A fitted model's guesses for known or invented materials (not simulated directly)

Compound	Space group	System	Method	Remark	Result
(210)-oriented AcZnGa₄Ir surface	Pnma	-	ML-DFT (r2SCAN)	-	specific surface energy 1.0 J/m²
NaAgMnSnS4	Fmm2	-	ML-DFT (r2SCAN)	-	bulk modulus 43 GPa
zinc in tungsten at 850 K	-	-	ML-DFT (r2SCAN)	-	free energy change per solute atom on segregation from the bulk to grain boundaries -0.9 eV
Mn₃WO₆	P-42m	-	ML-hybrid DFT (HSE06)	-	electronic contribution to the dielectric constant 4.4
non-crystalline aluminum-antimony-tellurium (10 at.% Al, 6 at.% Sb and 84 at.% Te)	-	-	ML-r2SCAN+rVV10	a learned potential made the glass	energy of formation ΔE_f 0.0 eV per atom
ZnS₁₋ₓSeₓ (x = 0.5625)/ZnS₁₋ₓSeₓ (x = 0.875) heterostructure, coherently strained to (110)-oriented Zn₀.₄₃₇₅Mg₀.₅₆₂₅S	-	-	ML-HSE06 + spin-orbit coupling	this method failed a lab check	E_c(ZnS₀.₁₂₅Se₀.₈₇₅) - E_c(ZnS₀.₄₃₇₅Se₀.₅₆₂₅) 0.0 eV
P₁₃H₁₇NOSi	P-1	-	ML-r2SCAN+rVV10	-	E_form -0.2 eV per atom
Cs₄W₂Br₅Cl₂F₅	P-1	-	ML-hybrid DFT (HSE06)	-	estimated bandgap 1.9 eV
HoCu₂Cr₂	P4/nmm	-	ML-DFT (r2SCAN)	-	E_form 0.0 eV per atom
O-terminated diamond (001)–MgB₂ interface	-	-	ML-r2SCAN with HSE06 band edges	this method failed a lab check	n-SBH 3.8 eV
(100)-oriented GeThO surface	P4/nmm	-	ML-DFT (r2SCAN)	-	WF 3.0 eV
InGa₃Se₄	P6₃mc	-	ML-hybrid DFT (HSE06)	-	estimated bandgap 1.6 eV
K7O2I3	Cmmm	-	ML-r2SCAN+rVV10	-	conduction-band effective mass 0.4 m₀
SrHfₓSn₁₋ₓO₃ (x = 0.5)/SrₓPb₁₋ₓSnO₃ (x = 0.5) heterostructure, coherently strained to (001)-oriented PrScO₃	-	-	an ML model of a dielectric-dependent hybrid + spin-orbit coupling	this method failed a lab check	E_c(Sr₀.₅Pb₀.₅SnO₃) - E_c(SrHf₀.₅Sn₀.₅O₃) -2.4 eV
(100)-oriented MoAlSi surface	C2	-	ML-DFT (r2SCAN)	-	WF 4.3 eV
CaY2Ag2O5	P3m1	-	ML-DFT (r2SCAN)	-	electronic contribution to the dielectric constant 4.3
AlGaAsP	P2₁/c	-	ML-r2SCAN and r2SCAN+rVV10	-	electronic contribution to the dielectric constant 9
(110)-oriented Hf₅Mg₄ surface	I4/m	-	ML-DFT (r2SCAN)	-	WF 3.6 eV
(111)-oriented Sc₄AsSeS₂ surface	P2/m	-	ML-DFT (r2SCAN)	-	WF 3.0 eV
baryte (BaSO₄)	-	bromine incorporated on the oxygen sublattice, in the growth that favours it most	ML-r2SCAN with HSE06 band edges	further charges may be stable	defect formation energy with E_F halfway between the VBM and CBM 2.4 eV
AlMo/amorphous Al₂O₃ stack, with 2 interfacial O atoms per nm²	-	-	ML-DFT (r2SCAN)	a learned potential made the glass	unrelaxed work of adhesion 2.0 J/m²
KSrP₃O₉	P-1	-	ML-r2SCAN+rVV10	-	hole effective mass m_h* 11 m₀
BaAg6O4	Pnna	-	ML-DFT (r2SCAN)	-	estimated bandgap 1.3 eV
Ge₃Mg₁₂CoS₁₆	I-43m	-	ML-DFT (r2SCAN)	-	estimated bandgap 0.8 eV